Task: estimate the ML-r2SCAN result for Mg3La3Li4 (Amm2).
Answer: interband part of Im ε(ω) at a photon energy of 5 eV 3.59

Task: estimate the ML-r2SCAN result for InPt9Mg2 (P4/mmm, No. 123).
Answer: interband part of Im ε(ω) at a photon energy of 5 eV 5.60

Q: What does ML-r2SCAN give for NiCuNb6 (Pm-3, No. 200)?
A: The interband part of Im ε(ω) at a photon energy of 5 eV is 10.7.

Q: What does ML-r2SCAN give for Pt20NiBe7Ti4 (Fmmm, No. 69)?
A: The interband part of Im ε(ω) at a photon energy of 5 eV is 7.51.

Task: estimate the ML-r2SCAN result for As5Bi (P-4n2, No. 118).
Answer: interband part of Im ε(ω) at a photon energy of 5 eV 7.92

Task: estimate the ML-r2SCAN result for Pt3Ni2Sc (Pbca, No. 61).
Answer: interband part of Im ε(ω) at a photon energy of 5 eV 7.58

Q: What does ML-r2SCAN give for Sc5Cu2Rh (I4/mmm, No. 139)?
A: The interband part of Im ε(ω) at a photon energy of 5 eV is 8.02.

Q: What does ML-r2SCAN give for GaAu3Y4 (R-3m, No. 166)?
A: The interband part of Im ε(ω) at a photon energy of 5 eV is 6.76.

Q: What does ML-r2SCAN give for Pt4Sr (Immm, No. 71)?
A: The interband part of Im ε(ω) at a photon energy of 5 eV is 5.37.

Q: What does ML-r2SCAN give for NiCr3S6 (R-3)?
A: The interband part of Im ε(ω) at a photon energy of 5 eV is 6.88.

Task: estimate the ML-r2SCAN result for ScGa6Rh (P4/mmm, No. 123).
Answer: interband part of Im ε(ω) at a photon energy of 5 eV 8.8

Q: What does ML-r2SCAN give for YbZr2ScPd2 (R3)?
A: The interband part of Im ε(ω) at a photon energy of 5 eV is 8.36.

Q: What does ML-r2SCAN+rVV10 give for Ag3Y4Ca12Sr (P4212, No. 90)?
A: The interband part of Im ε(ω) at a photon energy of 5 eV is 2.88.

Q: What does ML-r2SCAN give for V7Ca (P4/mmm)?
A: The interband part of Im ε(ω) at a photon energy of 5 eV is 6.88.

Task: estimate the ML-r2SCAN+rVV10 result for AgSb2Te8Pd (Imma, No. 74).
Answer: interband part of Im ε(ω) at a photon energy of 5 eV 3.71

Task: estimate the ML-r2SCAN result for V8NiS8 (Fm-3m, No. 225).
Answer: interband part of Im ε(ω) at a photon energy of 5 eV 5.94

Task: estimate the ML-r2SCAN result for NiGa2Ge (P4/mmm, No. 123).
Answer: interband part of Im ε(ω) at a photon energy of 5 eV 7.56

Q: What does ML-r2SCAN give for Ga5MgSc4 (P4/mmm, No. 123)?
A: The interband part of Im ε(ω) at a photon energy of 5 eV is 8.11.

Task: estimate the ML-r2SCAN result for ZrLuP (I4/mmm, No. 139).
Answer: interband part of Im ε(ω) at a photon energy of 5 eV 8.8

Task: estimate the ML-r2SCAN result for Co6IrPd (Fm-3m).
Answer: interband part of Im ε(ω) at a photon energy of 5 eV 5.45

Q: What does ML-r2SCAN give for PtCe6As2S3 (C2/m, No. 12)?
A: The interband part of Im ε(ω) at a photon energy of 5 eV is 7.28.

Q: What does ML-r2SCAN give for Y8Mg15ZrIn (Imm2)?
A: The interband part of Im ε(ω) at a photon energy of 5 eV is 4.64.

Task: estimate the ML-r2SCAN result for Y3Ir2Ga9 (Immm).
Answer: interband part of Im ε(ω) at a photon energy of 5 eV 10.7

Task: estimate the ML-r2SCAN result for Sc3Cr3Mn2 (Pmmm).
Answer: interband part of Im ε(ω) at a photon energy of 5 eV 7.36